Calculated results with some random noise added

monoclinic hafnium dioxide in P2_1/c, (Zr_Hf + Sr_Hf) complex
functional: approximate HSE06
remark: the host may rearrange around Sr_Hf–Zr_Hf(+2); the host may rearrange around Sr_Hf–Zr_Hf(+1)
trap level E_t − E_v (2+/+): 0.08 eV

4H-silicon carbide, Mg_Si
functional: approximate HSE06
trap level E_t − E_v (0/-): 1.02 eV

α-aluminium oxide, (Vac_Al + Ge_Al) complex
functional: approximate HSE06
remark: Ge_Al–v_Al can rearrange into a lower defect
trap level E_t − E_v (0/-): 0.86 eV

wurtzite AlN in P63mc, vacancy of Al next to a vacancy of N
functional: approximate HSE06
trap level E_t − E_v (2+/+): 1.3 eV

monoclinic gallia, (Sn_Ga + C_O) complex
functional: approximate HSE06
trap level E_t − E_v (+/-): 3.18 eV

alpha-quartz SiO2 in P3221, C on O's site next to interstitial K
functional: approximate HSE06
remark: C_O–K_i(+2) may not be converged
trap level E_t − E_v (2+/+): 1.65 eV

InGaZnO4 (IGZO) in P2/m, (W_In + Li_Zn) complex, an ordered alloy
functional: approximate HSE06
trap level E_t − E_v (+/0): 3.01 eV

monoclinic zirconium oxide in P2_1/c, Al_Zr
functional: approximate HSE06
trap level E_t − E_v (0/-): 0.53 eV

HfZrO4 (HZO) in Pc, (Vac_O + F_O) complex, an ordered alloy
functional: approximate HSE06
trap level E_t − E_v (0/3-): 5.57 eV